Estimates, from a fitted model

# ML-estimated band gap [electron-volts]; ML-estimated thermal conductivity κ [W/(m K)]
Cs2Hg3O4 2.69 0.97
K2SiS3 (potassium metathiosilicate) 3.75 1.25
TlGa0.85In0.15S2 2.65 0.65
B5.35Nd0.65H7O6 5.69 2.29
La2.25Nd0.75ZnAlS7 2.78 0.90
Mg1.4Zn0.6PN3 4.55 8.1
MgBiClO2 (P21/m, monoclinic) 3.71 2.04
Na3HgBiSe4 1.36 0.431